Machine-learning estimates, not calculations

Compound & Symmetry & Case & Functional & Remark & Result \\
\hline
bixbyite In2O3 & Ia-3 & Li at an interstitial site adjacent to N occupying one O site & ML-estimated HSE06 & shallow levels aren't counted & transition level above valence band (+4/+3) 0.87 eV \\
monoclinic ZrO2 & - & interstitial Fe atom immediately neighbouring W occupying one Zr site & ML-predicted HSE06 & shallow levels aren't counted & +5/+4 charge-state transition energy above the VBM 1.1 eV \\
low quartz (SiO2) & - & Be on Si's site next to interstitial O & ML-HSE06 & - & binding energy with pair and constituents neutral 2.77 eV \\
α-Al2O3 & - & interstitial C next to interstitial H & ML-HSE06 & - & binding energy with pair and constituents neutral 3.13 eV \\
monoclinic Ga2O3 & - & first-neighbour pair formed by a single Co interstitial and substitutional In on the Ga site & ML-predicted HSE06 & shallow levels aren't counted & charge transition level (+2/+1) below the conduction band minimum 1.7 eV \\
3C-SiC & F-43m & substitutional C on the Si site adjacent to an extra Ni atom between lattice sites & estimated HSE06 & - & binding energy evaluated at the valence band's top 0.95 eV \\
β-Si3N4 & - & substitutional Ga on the Si site next to C occupying one N site & ML-HSE06 & - & equilibrium binding energy at the conduction band's bottom -1.05 eV \\
hexagonal La2O3 & - & C_i-Mn_i pair & ML-HSE06 & - & energy gain upon C_i(-2) + Mn_i(-1) → C_i–Mn_i(-3) 0.54 eV \\